Learned estimates of DFT results (not simulated directly).

Calculations on Tl6TeI4 (space group P4/mnc) with ML-r2SCAN + SOC yield a spin-splitting coefficient αCB of 0.000 eV Å.
Calculations on CdSiO3 (space group P-1) with ML-r2SCAN + SOC yield a spin-splitting coefficient αCB of 0.000 eV Å.
With ML-r2SCAN + SOC, we obtain for Re2BaO8 (space group P-3m1) a spin-splitting coefficient αCB of 0.000 eV Å.
Calculations on Sb36H44 (space group P-1) with ML-r2SCAN + SOC yield a spin-splitting coefficient αCB of 0.000 eV Å.
Calculations on C4H6Ag2Cl6O7S2 (space group P-1) with ML-r2SCAN + SOC yield a spin-splitting coefficient αCB of 0.000 eV Å.
Calculations on Hg2Be2MgS5 (space group P-31m) with ML-r2SCAN + SOC yield a spin-splitting coefficient αCB of 0.000 eV Å.
Calculations on CaZn2Te3 (space group Cc) with ML-r2SCAN + SOC yield a spin-splitting coefficient αCB of 0.121 eV Å.
Calculations on Rb2NaK3Br6 (space group C2/m) with ML-r2SCAN + SOC yield a spin-splitting coefficient αCB of 0.000 eV Å.
Calculations on Ca4CdS5 (space group P3m1) with ML-r2SCAN + SOC yield a spin-splitting coefficient αCB of 0.076 eV Å.
Calculations on SrPtP2O8 (space group C2/c) with ML-r2SCAN + SOC yield a spin-splitting coefficient αCB of 0.000 eV Å.
Calculations on Re6Sr2S11 (space group R-3c) with ML-r2SCAN + SOC yield a spin-splitting coefficient αCB of 0.000 eV Å.
Calculations on C14H15N3O4 (space group P-1) with ML-r2SCAN + SOC yield a spin-splitting coefficient αCB of 0.000 eV Å.
Calculations on C6H22N2O6P2 (space group P21/c) with ML-r2SCAN + SOC yield a spin-splitting coefficient αCB of 0.000 eV Å.
Calculations on PdZnCuO4 (space group Imma) with ML-r2SCAN + SOC yield a spin-splitting coefficient αCB of 0.000 eV Å.
Calculations on Rb3SbO4 (space group Pnma) with ML-r2SCAN + SOC yield a spin-splitting coefficient αCB of 0.000 eV Å.
With ML-r2SCAN + SOC, we obtain for TlFr4SbCl12 (space group I41/amd) a spin-splitting coefficient αCB of 0.000 eV Å.